Crystal  Space group  Theory  Reflectance (450 nm) [%]
SnTa3S8  P2/m  ML-DFT-r2SCAN  25.2